InGaSb₂ (100) (P4̄m2) [zincblende (110)]/carbon (110) (Fd3̄m) heterojunction; ML-r2SCAN+rVV10 with HSE06 band edges; valence offset (film less substrate): 0.62 eV